Within ML-DFT-r2SCAN, a (100) slab of HfO8Sr4Ti (space group Pbam) is found to have an ionisation energy of 4.74 eV.

a-Si-Mg-O-N (cation ratio Si:Mg = 91:9, N/(N+O) = 0.23) was studied in ML-DFT-r2SCAN (remark: a learned potential made the glass), where its estimated electronic band gap taking tail states into account equals 3.82 eV.

the junction between BaSnO3 and LaYO3, pseudomorphic on BaSnO3(001) was studied in an ML model of a dielectric-dependent hybrid+SOC (remark: this method failed a lab check), where its conduction band offset ΔE_c (positive if lower in BaSnO3) equals 3.95 eV.

One strontium and one germanium atom with their lattice sites swapped in Ge7O32SnSr16 (space group P2/m) (charge: 0) was studied in ML-DFT-r2SCAN, where its energy cost of swapping two nearby atoms equals 4.43 eV.

a-In–Co–N–H (49 at.% In, 13 at.% Co, 14 at.% N and 24 at.% H, ρ = 2.206 g/cm³) was studied in ML-r²SCAN+rVV10 (remark: a learned potential made the glass), where its E equals 76 GPa.

Within ML-r²SCAN+U and HSE06, F6TiW (space group P-1) is found to have an optical dielectric constant of 2.65.

Be7MgS8 (space group C2) was studied in ML-DFT-r2SCAN (remark: without LO-TO splitting), where its highest phonon wavenumber at q = 0 (without LO–TO splitting) equals 615 cm^-1.

Within ML-r²SCAN with HSE06 band edges, oxygen on the bromine site in BrNdO (space group P4/nmm) (remark: further charges may be stable; 4f levels left out) is found to have a charge-state transition level (0/-) referenced to the VBM of 2.11 eV.

the junction between GaAs1−xSbx (x = 0.75) and Zn0.375Cd0.1875Mg0.4375S0.4375Se0.5625, pseudomorphic on GaAs(001) was studied in ML-HSE06+SOC (remark: this method failed a lab check), where its conduction band offset ΔE_c (positive if lower in GaAs0.25Sb0.75) equals -0.08 eV.

Within ML-DFT-r2SCAN, BaMo2O7 (space group P-1) is found to have a hole effective mass m_p* of 7.4 m₀.

Within ML-DFT-HSE06, chromium incorporated on the gallium sublattice in AsGa (space group F-43m) (remark: further charges may be stable) is found to have a charge-state transition level (+/0) referenced to the VBM of 0.07 eV.

Within ML-DFT-r2SCAN, a (110) slab of MnTi4Zr (space group C2/m) is found to have a WF of 3.58 eV.

Within ML-DFT-r2SCAN, GdNi2Zn2 (space group I4/mmm) is found to have a bulk modulus of 108 GPa.

Within ML-DD-r²SCANH with spin-orbit coupling, CdIn2K2O5 (space group Pna2_1) is found to have an estimated band gap E_g of 3.64 eV.

Within ML-r²SCAN+rVV10, the Nb3Au(110) [Pm-3n]/Cs2PbCl6(100) [Fm-3m] interface (remark: this method failed a lab check) is found to have a separation work of 1.69 J/m2.

A (102) slab of AlAsBaCdS5Sn3 (space group P4mm) was studied in an ML model of the study of adsorption in HSE06 (starting from r²SCAN's structures), where its E_ads(H) from HSE06 equals 0.07 eV.

BiZr9O20 (space group P1) was studied in ML-DFT-r2SCAN, where its bulk modulus equals 183 GPa.

Within ML-DFT-r2SCAN, B4CuMoNb2 (space group P-3m1) is found to have an estimated band gap E_g of 0.00 eV.

Within ML-DD-RSH-CAM, bromine incorporated on the sulfur sublattice in zincblende MgS (remark: further charges may be stable) is found to have a charge-state transition level (0/-) referenced to the VBM of 5.27 eV.

Within ML-r²SCAN+U, a (10-11) slab of CuMnO3 (space group R-3) (from the bulk band edges) is found to have an ionisation energy of 6.35 eV.

Within ML-r²SCAN+rVV10, amorphous Ge37P17Te46 (remark: a learned potential made the glass) is found to have an E of 28.8 GPa.

Within ML-r²SCAN+rVV10, La6NOW2 (space group P6/mmm) is found to have an intraband plasma frequency of 2.75 eV.

AuBr6Os (space group C2/m) was studied in ML-r²SCAN+rVV10, where its hole effective mass m_p* equals 2.03 m₀.

Within ML-DFT-r2SCAN, Ca3LaRh8 (space group R3m) is found to have an electrical resistivity at 300 K of 42.6 μΩ-cm.